crystal & symmetry & theory & modulus of rigidity (G) [GPa] \\
\hline
LiHfTi$_{2}$In$_{4}$Pt$_{3}$ & Im$\bar{3}$m & ML-r²SCAN & 54 \\